Surrogate-model predictions

{"compound": "monoclinic HfO2", "space_group": "P21/c", "system": "Mn on Hf's site next to interstitial Ni", "method": "ML-DFT-HSE06", "complex binding energy (n-type limit, E_F = E_c, positive if bound) [eV]": 0.66}
{"compound": "corundum (aluminum(III) oxide)", "system": "S_O-V_Al pair", "method": "estimated DFT-HSE06", "complex binding energy (S_O^{3+} + V_Al^{2+} ⇌ (S_O-V_Al)^{5+}, positive if bound) [eV]": 6.35}
{"compound": "GaN (gallium mononitride)", "system": "Ta_Ga-Cr_i pair", "method": "ML-predicted DFT-HSE06", "complex binding energy (Ta_Ga^{2+} + Cr_i^{1+} ⇌ (Ta_Ga-Cr_i)^{3+}, positive if bound) [eV]": -0.69}